# Predictions of a model fitted to DFT for real and hypothetical materials (not first-principles results)

ML-r2SCAN+rVV10 with HSE06 band edges run on orthorhombic GeAsSe(001) on orthorhombic KO(010) finished: valence offset (film less substrate) = -0.93 eV
ML-r2SCAN+rVV10 with HSE06 band edges run on rhombohedral RbHoS2(11-20) on cubic GaP(110) (remark: 4f levels left out) finished: valence offset (film less substrate) = -1.03 eV
ML-r2SCAN+rVV10 with HSE06 band edges run on rock-salt KF(100) on rhombohedral Ba2NF(10-14) finished: valence offset (film less substrate) = -5.72 eV
ML-r2SCAN+rVV10 with HSE06 band edges run on cubic CsF(100) on orthorhombic GeS(001) finished: valence offset (film less substrate) = -2.36 eV
ML-r2SCAN+rVV10 with HSE06 band edges run on tetragonal CdZnTe2(100) [zincblende (110)] on orthorhombic CsO(011) finished: valence offset (film less substrate) = -0.86 eV
ML-r2SCAN+rVV10 with HSE06 band edges run on Cc Cu2SiS3(010) on I-42d AgGaTe2(101) finished: valence offset (film less substrate) = -0.36 eV
ML-r2SCAN+rVV10 with HSE06 band edges run on orthorhombic Ba3P4(010) on hexagonal Na3P(10-11), fit 3 finished: valence offset (film less substrate) = 0.07 eV
ML-r2SCAN+rVV10 with HSE06 band edges run on orthorhombic SnS(100) on trigonal BaMg2Sb2(0001) finished: valence offset (film less substrate) = -0.53 eV
ML-r2SCAN+rVV10 with HSE06 band edges run on P-3m1 MgCl2(0001) on Pnma Sb2S3(100) finished: valence offset (film less substrate) = -3.27 eV
ML-r2SCAN+rVV10 with HSE06 band edges run on trigonal MgCl2(0001) on hexagonal ZnS(0001)A [4H polytype] finished: valence offset (film less substrate) = -1.85 eV
ML-r2SCAN+rVV10 with HSE06 band edges run on cubic RbCl(110) on rhombohedral NdAlO3(11-20) (remark: 4f levels left out) finished: valence offset (film less substrate) = -0.81 eV
ML-r2SCAN+rVV10 with HSE06 band edges run on M'-GdTaO4(010) on trigonal SiO2(10-10) (remark: 4f levels left out) finished: valence offset (film less substrate) = 0.52 eV
ML-r2SCAN+rVV10 with HSE06 band edges run on orthorhombic CaBr2(010) on tetragonal WO3(001) finished: valence offset (film less substrate) = 1.23 eV
ML-r2SCAN+rVV10 with HSE06 band edges run on R-3m RbTbS2(0001) on I41/amd TaBO4(100) (remark: 4f levels left out) finished: valence offset (film less substrate) = 4.51 eV
ML-r2SCAN+rVV10 with HSE06 band edges run on orthorhombic CaZrO3(010) on cubic CaF2(111) finished: valence offset (film less substrate) = 2.85 eV
ML-r2SCAN+rVV10 with HSE06 band edges run on I-42m Cu2CdSiTe4(001) on P43212 ZnP2(001), fit 2 finished: valence offset (film less substrate) = 0.47 eV
ML-r2SCAN+rVV10 with HSE06 band edges run on cubic KCl(110) on cubic InP(110) finished: valence offset (film less substrate) = -3.30 eV
ML-r2SCAN+rVV10 with HSE06 band edges run on cubic CaS(100) on SnSe(010) (Cmcm) finished: valence offset (film less substrate) = -1.40 eV
ML-r2SCAN+rVV10 with HSE06 band edges run on cubic ScN(100) on cubic BaSnO3(100) finished: valence offset (film less substrate) = 2.29 eV
ML-r2SCAN+rVV10 with HSE06 band edges run on tetragonal La2O2Te(103) on tetragonal PrOBr(001) (remark: 4f levels left out) finished: valence offset (film less substrate) = 3.44 eV
ML-r2SCAN+rVV10 with HSE06 band edges run on tetragonal AlInAs2(100) [zincblende (110)] on orthorhombic CoAsS(010) finished: valence offset (film less substrate) = 0.40 eV
ML-r2SCAN+rVV10 with HSE06 band edges run on tetragonal SrO2(001) on cubic BaSnO3(100), fit 2 finished: valence offset (film less substrate) = 0.55 eV
ML-r2SCAN+rVV10 with HSE06 band edges run on F-43m CdS(110) on Pnma BiCuS2(100) finished: valence offset (film less substrate) = -0.95 eV
ML-r2SCAN+rVV10 with HSE06 band edges run on Fm-3m CaF2(110) on Cmce KO(110) finished: valence offset (film less substrate) = -4.65 eV